## CsNa3Li3BiO6 [R-3m]
ML-GW (G₀W₀@r²SCAN) results
predicted energy gap: 3.6 eV

## C22H16N2O [P1]
ML-hybrid DFT (HSE06) results
predicted energy gap: 3.3 eV

## BeZn9HgP2Se8 [Imm2]
ML-DD-RSH-CAM with spin-orbit coupling results
predicted energy gap: 2.4 eV

## Fr2TlCl5 [I4mm]
ML-hybrid DFT (HSE06) results
predicted energy gap: 3.0 eV

## Ce2NiO5 [P-3m1]
ML-hybrid DFT (HSE06) results
predicted energy gap: 2.8 eV

## C6H6ClSb [P32]
ML-hybrid DFT (HSE06) results
predicted energy gap: 4.2 eV

## ZrAgZn2 [Fm-3m]
ML-hybrid DFT (HSE06) results
predicted energy gap: 0.0 eV

## La2RhPt7P [Amm2]
ML-hybrid DFT (HSE06) results
predicted energy gap: 0.0 eV

## BaSnGe [Pnma]
ML-hybrid DFT (HSE06) results
predicted energy gap: 0.6 eV

## Na2SrSbSe4 [P2/m]
ML-hybrid DFT (HSE06) results
predicted energy gap: 0.0 eV

## Cd2MgSe3 [R3m]
ML-DD-r²SCANH with spin-orbit coupling results
predicted energy gap: 2.5 eV

## RbNa2V9O24 [C2]
ML-hybrid DFT (HSE06) results
predicted energy gap: 3.3 eV

## Mn2FeB4 [Immm]
ML-hybrid DFT (HSE06) results
predicted energy gap: 0.0 eV

## BaSn2RuSe7 [C2/m]
ML-hybrid DFT (HSE06) results
predicted energy gap: 1.0 eV

## Th2Sc6Te8As3 [P4/mbm]
ML-hybrid DFT (HSE06) results
predicted energy gap: 0.0 eV

## Os4Ga2Al2Ge3 [P-4c2]
ML-hybrid DFT (HSE06) results
predicted energy gap: 1.3 eV